# Output of a DFT surrogate for known or invented materials

When Lu5Al11O24 (space group P1) is calculated with ML-DFT (r2SCAN), the electronic contribution to the dielectric constant is 3.4.

We ran ML-DFT (r2SCAN) on TiAlGaS5 (space group Cm) and found that its ion-clamped dielectric constant (r²SCAN) is 8.

When Ba2ZnSi2S7 (space group C2/c) is calculated with ML-r2SCAN+rVV10 and PBEsol+U, the electronic contribution to the dielectric constant is 4.9.

We ran ML-DFT (r2SCAN) on K3(SeO4)F (space group P-43m) and found that its electronic contribution to the dielectric constant is 2.2.